CdTe/AlAs0.8125Sb0.1875 on CdTe(001) by ML-HSE06 with spin–orbit coupling (remark: this method failed a lab check) → valence band offset of CdTe with respect to AlAs0.8125Sb0.1875 -0.37 eV
In0.0625Al0.9375As0.875Sb0.125/Al0.4375Ga0.5625As0.25Sb0.75 heterojunction on a (001) GaP substrate by ML-HSE06 with spin–orbit coupling (remark: this method failed a lab check) → valence band offset of In0.0625Al0.9375As0.875Sb0.125 with respect to Al0.4375Ga0.5625As0.25Sb0.75 -1.03 eV
SiGe (Ge content 37.5%)/Si0.0625Ge0.84375Sn0.09375 heterojunction on a (110) Al0.25Ga0.75As substrate by ML-HSE06 with spin–orbit coupling (remark: this method failed a lab check) → valence band offset of Si0.625Ge0.375 with respect to Si0.0625Ge0.84375Sn0.09375 -0.54 eV
In0.1875Al0.3125Ga0.5As/SiGe (Ge content 50%) heterojunction on a (110) Si substrate by ML-HSE06 with spin–orbit coupling (remark: this method failed a lab check) → valence band offset of In0.1875Al0.3125Ga0.5As with respect to Si0.5Ge0.5 -0.10 eV
In0.25Al0.125Ga0.625N/In0.1875Al0.8125N on CuO(0001) by ML-HSE06 with spin–orbit coupling (remark: this method failed a lab check) → valence band offset of In0.25Al0.125Ga0.625N with respect to In0.1875Al0.8125N 0.43 eV
InAlP (In content 6.25%)/ZnSSe (Se content 62.5%) heterojunction on a (001) GaAs substrate by ML-HSE06 with spin–orbit coupling (remark: this method failed a lab check) → valence band offset of In0.0625Al0.9375P with respect to ZnS0.375Se0.625 0.23 eV
GaAs0.5Sb0.5/Al0.375Ga0.625As0.5625Sb0.4375 on InP(001) by ML-HSE06 with spin–orbit coupling (remark: this method failed a lab check) → valence band offset of GaAs0.5Sb0.5 with respect to Al0.375Ga0.625As0.5625Sb0.4375 0.20 eV
AlAsSb (Sb content 18.75%)/Hg0.0625Mg0.9375S0.5625Te0.4375 heterojunction on a (001) GaAs substrate by ML-HSE06 with spin–orbit coupling (remark: this method failed a lab check) → valence band offset of AlAs0.8125Sb0.1875 with respect to Hg0.0625Mg0.9375S0.5625Te0.4375 0.67 eV
In0.125Ga0.875As/In0.25Ga0.75As on InP(001) by ML-HSE06 with spin–orbit coupling (remark: this method failed a lab check) → valence band offset of In0.125Ga0.875As with respect to In0.25Ga0.75As 0.04 eV
CdTe/MgSTe (Te content 87.5%) heterojunction on a (001) CdS0.25Te0.75 substrate by ML-HSE06 with spin–orbit coupling (remark: this method failed a lab check) → valence band offset of CdTe with respect to MgS0.125Te0.875 0.77 eV
In0.375Ga0.625As0.8125Sb0.1875/GaAs0.625Sb0.375 on InP(001) by ML-HSE06 with spin–orbit coupling (remark: this method failed a lab check) → valence band offset of In0.375Ga0.625As0.8125Sb0.1875 with respect to GaAs0.625Sb0.375 -0.13 eV
ZnMgTe (Zn content 93.75%)/InGaP (In content 81.25%) heterojunction on a (001) Si0.1875Ge0.8125 substrate by ML-HSE06 with spin–orbit coupling (remark: this method failed a lab check) → valence band offset of Zn0.9375Mg0.0625Te with respect to In0.8125Ga0.1875P 0.68 eV